formula; symmetry; functional; result
Sr3Y2O6; I4/mmm; ML-DFT-HSE06; net magnetic moment μ 0.00 Bohr magnetons per atom
La5InSn3; P63/mcm; ML-DFT-r2SCAN; density of states at the Fermi level 0.8 per eV per atom